* Sr$_5$Au$_2$ (space group P6/m): ML-r²SCAN Drude plasma frequency 2.01 eV